Machine-learning estimates, not calculations

GaP, interstitial La in the +3 charge state, zinc-blende; surrogate r2SCAN; migration barrier: 1.58 eV
SiC, N on the Si site paired with a Si vacancy [0], 4H; estimated r2SCAN; migration barrier: 6.55 eV
rhombohedral LiTaO3, Ge(i) carrying total charge +2; ML-predicted r2SCAN; migration barrier: 1.49 eV
Y3Al5O12, Se interstitial in the +2 charge state, garnet; surrogate r2SCAN; long-range migration barrier: 1.12 eV
bixbyite Y2O3, interstitially diffusing Cl, q = -1; ML-r2SCAN; rate-limiting migration barrier: 1.58 eV
HfO2 (space group P21/c), As_O-V_O pair with charge +3, monoclinic; estimated r2SCAN; kinetic barrier to long-range diffusion: 2.71 eV
SnO (space group P4/nmm), Nb atom at an interstitial site [+2], tetragonal; ML-estimated HSE06; kinetic barrier to long-range diffusion: 1.12 eV
AlN, As on interstitial sites, q = +3, wurtzite; ML-estimated HSE06; long-range migration barrier: 1.93 eV
fluorite-type CoSi2, vacancy-mediated P_Co (V_Co partner); surrogate r2SCAN; migration energy: 3.01 eV
Sc2O3 (space group Ia-3), interstitial C diffusion, bixbyite, charge 0; ML-estimated HSE06; migration enthalpy: 2.34 eV
ZnS, +1 state of diffusing Br interstitials, zinc-blende; surrogate r2SCAN; long-range migration barrier: 0.61 eV
Si2N2O (space group Cmc21), 0 state of mobile interstitial Sn, orthorhombic; ML-HSE06; migration energy: 0.86 eV
TaC (space group Fm-3m), Nb substituting Ta and migrating via a Ta vacancy, rock-salt; surrogate r2SCAN; long-range migration barrier: 5.12 eV
Ga2O3, +2 state of Re_i, β-phase; ML-predicted r2SCAN; activation energy for migration: 1.22 eV
C (space group Fd-3m), Ni atom at an interstitial site in the +1 charge state, diamond-cubic; ML-r2SCAN; migration energy: 0.43 eV
TiC (space group Fm-3m), H migration by the vacancy mechanism, rock-salt, on Ti's site, paired with a vacancy of Ti; ML-estimated r2SCAN; energy barrier for diffusion (excluding formation): 3.42 eV
LaAlO3, Nb interstitial carrying total charge +3, rhombohedral; ML-predicted r2SCAN; migration barrier: 2.11 eV
HfZrO4, interstitially diffusing Fe carrying total charge +2, ordered ferroelectric; ML-r2SCAN; migration energy: 2.32 eV
ZrO2 (space group P42/nmc), interstitially diffusing Ni, q = +1, tetragonal; ML-predicted r2SCAN; diffusion barrier: 1.13 eV
zinc-blende GaAs, I on the As site paired with a As vacancy, q = -1; ML-estimated r2SCAN; migration enthalpy: 3.12 eV
ZnTe, interstitial Au atoms in charge state +1, zinc-blende; ML-estimated HSE06; energy barrier for diffusion (excluding formation): 0.38 eV
SrTiO3 (space group I4/mcm), interstitial As diffusion, tetragonal, charge +3; ML-predicted r2SCAN; long-range migration barrier: 1.16 eV
Si (space group Fd-3m), +1 state of Zr(i), diamond-cubic; ML-predicted r2SCAN; migration enthalpy: 2.33 eV
BeO, Cr interstitial in charge state +3, wurtzite; ML-estimated r2SCAN; hopping barrier for long-range diffusion: 2.21 eV
TaN, vacancy-mediated Mn_N (V_N partner), WC-type; estimated r2SCAN; migration barrier: 4.8 eV